At the ML-DFT-HSE06 level, Ba8PrCr7F40 [P1] (remark: 4f levels left out) shows a predicted bandgap energy of 5.62 eV.

At the ML-GW (G0W0 from r2SCAN) level, tetragonal Tl4PuO5 [I4/m] shows a predicted bandgap energy of 1.88 eV.

At the ML-DFT-HSE06 level, orthorhombic Tb3AlSe6 [Cmc21] (remark: 4f levels left out) shows a predicted bandgap energy of 2.56 eV.

At the ML-DFT-HSE06 level, hexagonal Li3FeSi2O7 [P63] shows a predicted bandgap energy of 4.13 eV.

At the ML-DFT-HSE06 level, rhombohedral Sr4As2ClF [R-3m] shows a predicted bandgap energy of 1.86 eV.

At the ML-DD-r2SCANH level, rhombohedral Tb4Ti3SnO14 [R3] (remark: 4f levels left out) shows a predicted bandgap energy of 5.54 eV.

According to ML-DFT-HSE06, orthorhombic CsPbBi [P212121] has a predicted bandgap energy of 1.24 eV.

At the ML-DD-RSH-CAM with spin-orbit coupling level, cubic GeAs4Se8 [F-43m] shows a predicted bandgap energy of 0.80 eV.

According to ML-DFT-HSE06, triclinic Ca3LaV2Sc2O12 [P1] has a predicted bandgap energy of 2.21 eV.

According to ML-DFT-HSE06, triclinic Fr3RbMn2W6O24 [P-1] has a predicted bandgap energy of 3.20 eV.

At the ML-DD-r2SCANH with spin-orbit coupling level, Mg2Ga2Se5 [P-3m1] shows a predicted bandgap energy of 1.82 eV.

According to ML-DFT-HSE06, Th2Pd2Sb [P4/mbm] has a predicted bandgap energy of 0.00 eV.

According to ML-DFT-HSE06, tetragonal Cu3TcPb4O12 [P4/mmm] has a predicted bandgap energy of 0.17 eV.

At the ML-DFT-HSE06 level, hexagonal ordered W0.75Mo0.25Se2 [P63/mmc] shows a predicted bandgap energy of 1.42 eV.

According to ML-DFT-HSE06, Ba3P2S8 [R-3m] has a predicted bandgap energy of 2.89 eV.

At the ML-DFT-HSE06 level, KSrCeSbO6 [F-43m] shows a predicted bandgap energy of 4.01 eV.